Estimates for ideal, clean interfaces

Formula	Method	Remark	Result
orthorhombic Ag3Sn (100)/hexagonal MoC (10-10) stack	ML-r2SCAN+rVV10	-	ideal work of separation (W_sep) 2.2 J m-2
P6/mmm SrAg5(0001) on I4/mcm Nb5Si3(110)	ML-r2SCAN+rVV10	-	ideal work of separation (W_sep) 2.5 J m-2
cubic MgAg (100)/orthorhombic KO (110) stack	ML-r2SCAN+rVV10	this method failed a lab check: work of separation	ideal work of separation (W_sep) 0.8 J m-2
Im-3m K(110) on R-3m Sb(0001)	ML-r2SCAN+rVV10	-	ideal work of separation (W_sep) 0.7 J m-2
Pnma SnSe(100) on P42/mnm NiF2(100)	ML-r2SCAN+rVV10	-	ideal work of separation (W_sep) 0.4 J m-2
hexagonal Mg (10-11)/tetragonal Nb5Te4 (110) stack	ML-r2SCAN+rVV10	-	ideal work of separation (W_sep) 0.9 J m-2
orthorhombic PtGe (011)/trigonal Tm2O2S (01-11) stack	ML-r2SCAN+rVV10	this method failed a lab check: work of separation	ideal work of separation (W_sep) 1.1 J m-2
orthorhombic Cu3Ge (001)/hexagonal ZnO (0001)B stack	ML-r2SCAN+rVV10	this method failed a lab check: work of separation	ideal work of separation (W_sep) 1.5 J m-2
Pnma Co2Si(001) on P3221 SiO2(10-10)	ML-r2SCAN+rVV10	this method failed a lab check: work of separation	ideal work of separation (W_sep) 2.3 J m-2
Fm-3m Ac(111) on P42/nmc Nb4O5(201)	ML-r2SCAN+rVV10	-	ideal work of separation (W_sep) 2.1 J m-2
Fd-3m Fe3O4(110) on Fm-3m Au(110)	ML-r2SCAN+rVV10	-	ideal work of separation (W_sep) 1.6 J m-2
trigonal Sb2Te (0001)/A15 Nb3Te (111) stack	ML-r2SCAN+rVV10	-	ideal work of separation (W_sep) 2.4 J m-2
film of Li (110) on MoSi2 (001) (molybdenum disilicide structure)	ML-r2SCAN+rVV10	this method has passed no lab check, and failed one on pairs that react	separation work 2.3 J m-2
rhombohedral LaCuO2 (01-12)/monoclinic AlNbO4 (001) stack	ML-r2SCAN+rVV10	-	ideal work of separation (W_sep) 1.3 J m-2
C15 NdMg2 (111)/orthorhombic OsP2 (010) stack	ML-r2SCAN+rVV10	this method failed a lab check: work of separation	ideal work of separation (W_sep) 3 J m-2
monoclinic Ba2ZnO3 (001)/hexagonal GaN (10-10) stack	ML-r2SCAN+rVV10	-	ideal work of separation (W_sep) 1.8 J m-2
cubic YbHg (100)/orthorhombic Pt3Ge2 (101) stack	ML-r2SCAN+rVV10	-	ideal work of separation (W_sep) 3.1 J m-2
tetragonal FePd (101)/trigonal IrGe4 (0001) stack	ML-r2SCAN+rVV10	-	ideal work of separation (W_sep) 2.7 J m-2
fcc Pd (100)/1T'-MoTe2 (001) stack	ML-r2SCAN+rVV10	-	ideal work of separation (W_sep) 1.8 J m-2
P-3m1 PtSe2(0001) on I41/a CaZnF4(112)	ML-r2SCAN+rVV10	this method failed a lab check: work of separation	ideal work of separation (W_sep) 0.4 J m-2
rutile RuO2 (110)/tetragonal Mo3B2 (100) stack	ML-r2SCAN+rVV10	-	ideal work of separation (W_sep) 4.3 J m-2
P-62m Pd2Si(0001) on Fm-3m NdSb(100)	ML-r2SCAN+rVV10	-	ideal work of separation (W_sep) 1.8 J m-2
rock-salt PaN (100)/cubic Nb3Sn (100) stack	ML-r2SCAN+rVV10	-	ideal work of separation (W_sep) 2.6 J m-2
orthorhombic Ni3B (011)/tetragonal Sr3Ti2O7 (001) stack	ML-r2SCAN+rVV10	this method failed a lab check: work of separation	ideal work of separation (W_sep) 1.7 J m-2